Approximate values: calculated results with some random noise added.

Turning to Ga₀.₈₇₅In₀.₁₂₅N/GaN grown on GaN(101̄0) (remark: this method failed a lab check: barrier for holes), the approximate HSE06 with spin–orbit coupling barrier height for holes going from In₀.₁₂₅Ga₀.₈₇₅N to GaN amounts to about 0.2 eV.
The approximate dielectric-dependent hybrid with spin–orbit coupling prediction for the barrier height for holes going from KNb₀.₂₅Sb₀.₇₅O₃ to YInO₃ of KSb₀.₇₅Nb₀.₂₅O₃/YInO₃ grown on YInO₃(001) is -0.54 eV.
Entry for Bi₀.₅Y₀.₅ScO₃/Na₀.₅K₀.₅NbO₃ grown on K₀.₅Na₀.₅NbO₃(001): approximate dielectric-dependent hybrid with spin–orbit coupling barrier height for holes going from Y₀.₅Bi₀.₅ScO₃ to K₀.₅Na₀.₅NbO₃ = 0.88 eV.
Method: approximate dielectric-dependent hybrid with spin–orbit coupling; property: barrier height for holes going from PbSnO₃ to AgTaO₃; structure: PbSnO3/AgTaO3 on PrScO3(001); value: -0.1 eV.
In the case of LaY₀.₂₅Sc₀.₇₅O₃/LaInO₃ grown on Ba₀.₅Pb₀.₅SnO₃(001), the barrier height for holes going from LaSc₀.₇₅Y₀.₂₅O₃ to LaInO₃ from approximate dielectric-dependent hybrid with spin–orbit coupling is -0.1 eV.
When GaSb₀.₆₂₅As₀.₃₇₅/Al₀.₅₆₂₅In₀.₄₃₇₅As grown on GaAs₀.₃₇₅Sb₀.₆₂₅(001) is treated with approximate HSE06 with spin–orbit coupling, the barrier height for holes going from GaAs₀.₃₇₅Sb₀.₆₂₅ to In₀.₄₃₇₅Al₀.₅₆₂₅As is about 0.86 eV.
Estimated barrier height for holes going from In₀.₁₈₇₅Ga₀.₈₁₂₅N to GaN for Ga₀.₈₁₂₅In₀.₁₈₇₅N/GaN grown on ZnO(0001) (remark: this method failed a lab check: barrier for holes) (approximate HSE06 with spin–orbit coupling): about 0.2 eV.
If approximate HSE06 with spin–orbit coupling is used for Ge₀.₂₁₈₇₅Si₀.₇₈₁₂₅/Ge₀.₀₆₂₅Si₀.₉₃₇₅ grown on Si₀.₇₅Ge₀.₂₅(001), the resulting barrier height for holes going from Si₀.₇₈₁₂₅Ge₀.₂₁₈₇₅ to Si₀.₉₃₇₅Ge₀.₀₆₂₅ is 0.31 eV.
For Ge₀.₁₂₅Si₀.₈₇₅/Sn₀.₀₃₁₂₅Si₀.₉₆₈₇₅ grown on Si(001), the approximate HSE06 with spin–orbit coupling barrier height for holes going from Si₀.₈₇₅Ge₀.₁₂₅ to Si₀.₉₆₈₇₅Sn₀.₀₃₁₂₅ is 0.17 eV.
